RbDyTe2 in R-3m, interstitial Rb
functional: ML-DD-RSH-CAM
remark: further charges may be stable; 4f levels left out
transition level ε(0/+) measured down from the CBM: 0.07 eV

Mg3In2As6P2 in P63/m, no. 176
functional: ML-r2SCAN+rVV10
bulk/shear modulus ratio: 2.25